Machine-learning estimates, not calculations

We ran ML-estimated r2SCAN+rVV10 on a rhombohedral LiCoO2(10-14)/spinel Co3O4(100) junction and found that its work of separation (WoS) is 2.2 J m⁻².